Machine-learning estimates, not calculations

ML-predicted r2SCAN+rVV10 run on cubic SrHg(110)/cubic barium fluoride (111) (remark: this method failed a lab check: work of separation) finished: work of separation per unit area = 0.59 J/m^2
ML-predicted r2SCAN+rVV10 run on P3121 GeO2(01-11) on Pmn21 Cu2ZnSiS4(010) finished: work of separation per unit area = 0.77 J/m^2
ML-predicted r2SCAN+rVV10 run on cubic potassium chloride (100)/hexagonal lithium phosphide (101̄0) finished: work of separation per unit area = 0.29 J/m^2
ML-predicted r2SCAN+rVV10 run on P63/mmc Co(10-11) on Pm-3m Ca3PN(100) (remark: this method failed a lab check: work of separation) finished: work of separation per unit area = 1.86 J/m^2
ML-predicted r2SCAN+rVV10 run on A15 Nb₃Au(100)/β-W(100) finished: work of separation per unit area = 6.46 J/m^2
ML-predicted r2SCAN+rVV10 run on perovskite Ti₃AlN(100)/cubic yttrium phosphide (100) finished: work of separation per unit area = 2.72 J/m^2
ML-predicted r2SCAN+rVV10 run on hexagonal rhenium(0001)/cubic sodium bromide (110) (remark: this method failed a lab check: work of separation) finished: work of separation per unit area = 0.57 J/m^2
ML-predicted r2SCAN+rVV10 run on bct protactinium(101)/chalcopyrite silver indium telluride (110) (remark: this method failed a lab check: work of separation) finished: work of separation per unit area = 2.05 J/m^2
ML-predicted r2SCAN+rVV10 run on tetragonal CoPt(001)/tetragonal silver hexafluorotantalate (001) (remark: this method failed a lab check: work of separation) finished: work of separation per unit area = 1.04 J/m^2
ML-predicted r2SCAN+rVV10 run on R-3 CrI3(0001) on Pnma SrY2O4(100) finished: work of separation per unit area = 0.35 J/m^2
ML-predicted r2SCAN+rVV10 run on Pmmn Cu3Al(021) on P41212 SiO2(101) (remark: this method failed a lab check: work of separation) finished: work of separation per unit area = 2.09 J/m^2
ML-predicted r2SCAN+rVV10 run on niobium monoxide (110) (niobium monoxide structure)–strontium(001) interface (remark: this method has passed no lab check, and failed one on pairs that react) finished: interface separation energy = 1.72 J/m^2
ML-predicted r2SCAN+rVV10 run on trigonal Co₂AlSi₂(0001)/α-Mg₃Sb₂(0001) (remark: this method failed a lab check: work of separation) finished: work of separation per unit area = 1.3 J/m^2
ML-predicted r2SCAN+rVV10 run on hexagonal titanium(101̄1)/CsCl-type TmTl(100) finished: work of separation per unit area = 3.1 J/m^2
ML-predicted r2SCAN+rVV10 run on α-W(100)/trigonal platinum diselenide (0001) finished: work of separation per unit area = 2.56 J/m^2
ML-predicted r2SCAN+rVV10 run on rutile iridium oxide (100)/tetragonal copper aluminum disulfide (101) (remark: this method failed a lab check: work of separation) finished: work of separation per unit area = 1.58 J/m^2
ML-predicted r2SCAN+rVV10 run on tetragonal AgLaOS(001)/tetragonal bismuth oxyiodide (001) finished: work of separation per unit area = 0.68 J/m^2
ML-predicted r2SCAN+rVV10 run on Si-terminated lanthanum oxyorthosilicate (010) (X1 oxyorthosilicate structure)–nickel(001) interface (remark: this method failed a lab check: a work of adhesion's change between two substrates) finished: interface separation energy = 1.18 J/m^2
ML-predicted r2SCAN+rVV10 run on P63/mmc Mg(0001) on Fm-3m Ag(110) finished: work of separation per unit area = 1.78 J/m^2
ML-predicted r2SCAN+rVV10 run on cubic magnesium aluminate (100)/cubic calcium selenide (100) finished: work of separation per unit area = 1.49 J/m^2
ML-predicted r2SCAN+rVV10 run on orthorhombic SrSn(111)/cubic barium selenide (100) (remark: this method failed a lab check: work of separation) finished: work of separation per unit area = 0.45 J/m^2
ML-predicted r2SCAN+rVV10 run on body-centered tetragonal indium(101)/cubic Sr₃SnO(110) finished: work of separation per unit area = 1.15 J/m^2
ML-predicted r2SCAN+rVV10 run on P63mc Ru7B3(11-20) on F-43m ErAuSn(110) (remark: this method failed a lab check: work of separation) finished: work of separation per unit area = 3.46 J/m^2
ML-predicted r2SCAN+rVV10 run on cubic ZrIr₃(111)/delafossite PtCoO₂(0001) finished: work of separation per unit area = 6.31 J/m^2
ML-predicted r2SCAN+rVV10 run on I4/mmm Gd2BiO2(101) on P63/mmc Cd(10-11) finished: work of separation per unit area = 0.78 J/m^2
ML-predicted r2SCAN+rVV10 run on tetragonal magnesium fluoride (110)/monoclinic ditellurium pentoxide (001) finished: work of separation per unit area = 0.77 J/m^2
ML-predicted r2SCAN+rVV10 run on P6/mmm YCu5(10-10) on P-6m2 WN(10-10) finished: work of separation per unit area = 2.73 J/m^2
ML-predicted r2SCAN+rVV10 run on N-terminated tantalum nitride (101̄2) (tungsten carbide structure)–iron(110) interface (remark: this method has passed no lab check, and failed one on pairs that react) finished: interface separation energy = 3.15 J/m^2
ML-predicted r2SCAN+rVV10 run on hexagonal magnesium diboride (0001)/tetragonal AlInP₂(112) [zincblende (110)] (remark: this method failed a lab check: work of separation) finished: work of separation per unit area = 2.12 J/m^2
ML-predicted r2SCAN+rVV10 run on cubic niobium nitride (100)/trigonal Ho₂O₂Se(011̄1) (remark: this method failed a lab check: work of separation) finished: work of separation per unit area = 1.33 J/m^2
ML-predicted r2SCAN+rVV10 run on tetragonal ditantalum boride (101)/rock-salt lithium fluoride (100) (remark: this method failed a lab check: work of separation) finished: work of separation per unit area = 0.89 J/m^2
ML-predicted r2SCAN+rVV10 run on P63/mmc Ta2AlC(0001) on I4/mmm Sr2ZnN2(110) (remark: this method failed a lab check: work of separation) finished: work of separation per unit area = 3.72 J/m^2